Surrogate-model predictions

[ML-HSE06] hafnon (hafnium silicate), La-Ge pair (LaHf–GeSi) (remark: shallow levels aren't counted): acceptor ionization energy (0/-1) = 0.66 eV